Estimates for ideal, clean interfaces

P3112 V6C5(0001) on Im-3m Na(111) | estimated r2SCAN+rVV10 | work per unit area to separate the interface into two free surfaces 1.48 J/m^2
cubic GdSb (100) covered by cubic NdHg (100) | estimated r2SCAN+rVV10 | work per unit area to separate the interface into two free surfaces 1.87 J/m^2
orthorhombic RbO (011) covered by orthorhombic SrSn (010) | estimated r2SCAN+rVV10 (remark: this method failed a lab check: work of separation) | work per unit area to separate the interface into two free surfaces 0.29 J/m^2
trigonal GaPO₄ (10-10) covered by monoclinic Nb₂O₅ (100) | estimated r2SCAN+rVV10 | work per unit area to separate the interface into two free surfaces 1.02 J/m^2
cubic CeO₂ (111) covered by orthorhombic Ag₃AsS₄ (010) | estimated r2SCAN+rVV10 | work per unit area to separate the interface into two free surfaces 0.57 J/m^2
trigonal PdTe₂ (0001) covered by orthorhombic HfSi₂ (021) | estimated r2SCAN+rVV10 | work per unit area to separate the interface into two free surfaces 1.06 J/m^2
trigonal Tm₂O₂S (0001) covered by cubic LaRh₂ (111) | estimated r2SCAN+rVV10 (remark: this method failed a lab check: work of separation) | work per unit area to separate the interface into two free surfaces 1.58 J/m^2
tetragonal LaCuOS (101) covered by cubic NbIr₃ (100) | estimated r2SCAN+rVV10 (remark: this method failed a lab check: work of separation) | work per unit area to separate the interface into two free surfaces 2.39 J/m^2